Surrogate-model predictions

* Pm-3m HoRh(110) on Im-3m Fe(100): surrogate r2SCAN+rVV10 work of separation per unit area 3.3 J/m2
* Cmcm SrSn(010) on P21/c Ba3P14(010): surrogate r2SCAN+rVV10 (remark: this method failed a lab check: work of separation) work of separation per unit area 0.6 J/m2
* Ir(111)/ZrN(110) (rock salt type) interface: surrogate r2SCAN+rVV10 (remark: this method has passed no lab check, and failed one on pairs that react) interface separation energy 3.9 J/m2
* trigonal Ti3O(10-11)/cubic NbO(100) interface: surrogate r2SCAN+rVV10 work of separation per unit area 3.6 J/m2
* rock-salt HoS(100)/orthorhombic Ag3Sn(001) interface: surrogate r2SCAN+rVV10 work of separation per unit area 1.3 J/m2
* Fe(110)/Ti-terminated Ti3AlC2(0001) (312 MAX type) interface: surrogate r2SCAN+rVV10 (remark: this method has passed no lab check, and failed one on pairs that react) interface separation energy 4.7 J/m2
* rhombohedral Bi4Se3(0001)/cubic YH2(111) interface: surrogate r2SCAN+rVV10 work of separation per unit area 1.4 J/m2
* Pm-3m HoRh(111) on Cmcm YGe(001): surrogate r2SCAN+rVV10 work of separation per unit area 2.7 J/m2
* cubic MgAu(100)/cubic BP(110) interface: surrogate r2SCAN+rVV10 (remark: this method failed a lab check: work of separation) work of separation per unit area 1.8 J/m2
* Pnma SrCaSi(101) on P4/nmm LaCuOS(101): surrogate r2SCAN+rVV10 work of separation per unit area 1.2 J/m2
* cubic CoAl2O4(100)/cubic CdS(100) interface: surrogate r2SCAN+rVV10 work of separation per unit area 2.1 J/m2
* CsCl-type TmTl(100)/CsCl-type HoHg(110) interface: surrogate r2SCAN+rVV10 work of separation per unit area 2.2 J/m2
* Ba(110) on Pd2Si(10−11) (Fe2P structure): surrogate r2SCAN+rVV10 (remark: this method has passed no lab check, and failed one on pairs that react) interface separation energy 2.2 J/m2
* rutile IrO2(100)/antiperovskite K3AuO(110) interface: surrogate r2SCAN+rVV10 (remark: this method failed a lab check: work of separation) work of separation per unit area 1.3 J/m2
* NiAl(110)/TiSi-terminated Ti5Si3(10−11) (Mn5Si3 type) interface: surrogate r2SCAN+rVV10 (remark: this method has passed no lab check, and failed one on pairs that react) interface separation energy 2.8 J/m2
* orthorhombic Pd3B(001)/monoclinic Bi2In4S9(001) interface: surrogate r2SCAN+rVV10 (remark: this method failed a lab check: work of separation) work of separation per unit area 1.4 J/m2